Estimates only: a machine-learned model predicted what each named method would give, and no value below is a calculation or measurement. Some random noise has been added.

For the relaxed separation work for the W(110)/TaN-terminated ε-Fe2N-type Ta2N(10-11) junction incorporating 2.1 atoms/nm² of phosphorus (remark: this method has passed no lab check, and failed one on pairs that react), the ML-estimated r2SCAN+rVV10 value is about 3.4 J/m2.
Applied to the Fe<sub>Si</sub>–La<sub>Si</sub> pair in zinc blende SiGe (long-range-ordered alloy), ML-estimated HSE gives the binding energy E<sub>b</sub> (neutral defects, positive if bound) as 0.92 eV.
In ML-estimated r2SCAN+rVV10, the film-substrate work of separation (including relaxation, with the impurity remaining on the surface where it is more stable) associated with an interface holding chlorine at an areal density of 9.2 nm^-2 between NiAl(110) and B-terminated aluminium diboride-type ZrB2(0001) (remark: this method has passed no lab check, and failed one on pairs that react) is about 0.8 J/m2.
Within ML-estimated r²SCAN, the bulk-to-interface transfer energy (dopant energy at the best interface site minus that in the semiconductor) for nitrogen at a site normally held by Ge at the buried interface of NbN-covered Ge(100) (remark: an idealized interface) comes to -1.8 eV.
The value we adopt for the ML-estimated HSE Eb (neutral pair from neutral constituents, positive = bound) of a phosphorus–zirconium defect pair (P_Sb–Zr_Ga) in gallium antimonide is about 0.9 eV.
Note that the ML-estimated HSE pairing energy (neutral pair from neutral constituents, energy released on pairing) for a complex of O-site P and Cu-site Ni in cuprite (Cu2O) is about 1.2 eV.
In the ML-estimated r²SCAN description of the Li(110)/Nb-terminated aluminium diboride-type NbB2(0001) stack with a sheet density of 3.6e14 hydrogen atoms per cm² between the layers (remark: not checked against measurements), the relaxed separation work (lower of the values for leaving the impurity on the film or on the substrate) is about 2.0 J/m2.
The attachment energy (one extra neutral interstitial joining a neutral cluster, positive if bound) for diamond cubic Si containing the manganese interstitial attached to a monovacancy with one Ga substituted in its first shell, according to ML-estimated HSE, is 2.5 eV.
Our ML-estimated r²SCAN estimate of the segregation energy for the Li_i defect at the interface of ZrW2 (relaxed from COD 1540828) on Si(111) (remark: an idealized interface) is 0.0 eV.
When Ti on Si(110) with an interstitial sodium atom at the interface (remark: an idealized interface) is treated with ML-estimated r²SCAN, the interfacial segregation energy is about -2.4 eV.
